LiAg4Cl7 (No. 8), (31-3) face by ML-r²SCAN → vacuum work function 6.46 eV
Ti2Al (No. 140), (321) face by ML-r²SCAN → vacuum work function 3.97 eV